Machine-learning estimates, not calculations

ML-estimated r2SCAN+rVV10 predicts that P63/mmc PtSb (10-10) with a Fdd2 Y3Ge5 (001) overlayer has a W_sep of 1.5 J/m2.
ML-estimated r2SCAN+rVV10 gives I4/mmm Ca4Sb2O (001) with a Cmcm ZrSi (010) overlayer (remark: this method failed a lab check: work of separation) a W_sep of 0.8 J/m2.
ML-estimated r2SCAN+rVV10 predicts that Pn-3m SiC2N4(100) on Fm-3m GeTe(100) has a W_sep of 0.7 J/m2.
ML-estimated r2SCAN+rVV10 predicts that Fm-3m HfC (100) with a C2/m TaAs2 (20-1) overlayer has a W_sep of 1.4 J/m2.
ML-estimated r2SCAN+rVV10 gives P6222 NbGe2 (0001) with a Fm-3m Cu (100) overlayer a W_sep of 3.2 J/m2.
ML-estimated r2SCAN+rVV10 gives P-31m Li2ZrF6 (10-10) with an I41/a HfGeO4 (001) overlayer a W_sep of 1.2 J/m2.
ML-estimated r2SCAN+rVV10 gives Sn (100) deposited on B-terminated YB2 (0001) (remark: this method has passed no lab check, and failed one on pairs that react) a W_sep of 2.5 J/m2.
ML-estimated r2SCAN+rVV10 predicts that Pa-3 RuSe2 (100) with a P-3m1 Ag2F (10-10) overlayer (remark: this method failed a lab check: work of separation) has a W_sep of 1.1 J/m2.
ML-estimated r2SCAN+rVV10 predicts that I4/mmm Na2HgO2 (001) with an I4/mcm W5Si3 (100) overlayer (remark: this method failed a lab check: work of separation) has a W_sep of 2.3 J/m2.
ML-estimated r2SCAN+rVV10 gives R32 Ni3Se2(11-20) on Cmcm ScGe2(021) a W_sep of 2.9 J/m2.
ML-estimated r2SCAN+rVV10 gives I41/amd ThCl4 (001) with a Pnma IrGe (101) overlayer (remark: this method failed a lab check: work of separation) a W_sep of 0.5 J/m2.
ML-estimated r2SCAN+rVV10 predicts that P21/c LaTaO4 (001) with an Im-3m Ta (110) overlayer (remark: this method failed a lab check: work of separation) has a W_sep of 1.5 J/m2.
ML-estimated r2SCAN+rVV10 predicts that R-3m Ti8C5 (01-15) with a P63/mmc Ti (0001) overlayer has a W_sep of 4.3 J/m2.
ML-estimated r2SCAN+rVV10 gives P4/mmm TaRu (101) with a P63/mmc AlTi4N3 (0001) overlayer a W_sep of 4.9 J/m2.
ML-estimated r2SCAN+rVV10 gives Pnma LaGaO3 (001) with a P63/mcm Hf5Ge3 (10-10) overlayer (remark: this method failed a lab check: work of separation) a W_sep of 3.2 J/m2.
ML-estimated r2SCAN+rVV10 gives Ni(111) on MgO(110) (rock salt structure) (remark: this method failed a lab check: a work of adhesion's change between two substrates) a W_sep of 1.9 J/m2.
ML-estimated r2SCAN+rVV10 gives Pa-3 PdSb2 (111) with a P63/mmc Lu (0001) overlayer a W_sep of 3.4 J/m2.
ML-estimated r2SCAN+rVV10 gives R-3m BaNiF6 (11-20) with a Fm-3m LaSb (100) overlayer (remark: this method failed a lab check: work of separation) a W_sep of 2.7 J/m2.
ML-estimated r2SCAN+rVV10 gives I-42d CuGaS2 (101) with a Fm-3m ThN (100) overlayer (remark: this method failed a lab check: work of separation) a W_sep of 1.9 J/m2.
ML-estimated r2SCAN+rVV10 gives Fm-3m HfC(100) on I-42d AgGaTe2(110) (remark: this method failed a lab check: work of separation) a W_sep of 0.7 J/m2.
ML-estimated r2SCAN+rVV10 gives I41/a SrMoO4(001) on Pca21 HfO2(100) a W_sep of 1.5 J/m2.
ML-estimated r2SCAN+rVV10 gives C2/c Nb2O5 (111) with an I4/mmm TiGa3 (101) overlayer (remark: this method failed a lab check: work of separation) a W_sep of 1.2 J/m2.
ML-estimated r2SCAN+rVV10 gives R-3m Bi2GeTe4 (0001) with an I41/amd MoB (001) overlayer (remark: this method failed a lab check: work of separation) a W_sep of 0.8 J/m2.
ML-estimated r2SCAN+rVV10 predicts that P63/mmc MnSb (10-10) with a P63/mmc Pr (0001) overlayer has a W_sep of 2.1 J/m2.
ML-estimated r2SCAN+rVV10 gives Fm-3m LiBr (100) with a P-42m AgIn5Se8 (001) overlayer a W_sep of 0.2 J/m2.
ML-estimated r2SCAN+rVV10 gives P4/mcc TaTe4(110) on P21/m Pt6Si5(001) a W_sep of 1.1 J/m2.
ML-estimated r2SCAN+rVV10 gives R-3m B6P (10-11) with an Im-3m Ir3Ge7 (110) overlayer (remark: this method failed a lab check: work of separation) a W_sep of 2.5 J/m2.
ML-estimated r2SCAN+rVV10 gives Cmcm YSi (111) with a Pmmn Cu3Al (100) overlayer a W_sep of 2.3 J/m2.
ML-estimated r2SCAN+rVV10 predicts that Pnma GaO2H (100) with a R-3m LiPb (11-20) overlayer (remark: this method failed a lab check: work of separation) has a W_sep of 0.6 J/m2.
ML-estimated r2SCAN+rVV10 predicts that R-3m SrZrN2 (10-14) with a P4132 Mo3Al2C (110) overlayer (remark: this method failed a lab check: work of separation) has a W_sep of 1.9 J/m2.
ML-estimated r2SCAN+rVV10 gives Im-3m Cs (110) with an I41md NbP (101) overlayer a W_sep of 1.3 J/m2.
ML-estimated r2SCAN+rVV10 predicts that Li (110) deposited on LaAlO3 (10−14) (remark: this method failed a lab check: a work of adhesion's change between two substrates) has a W_sep of 1.3 J/m2.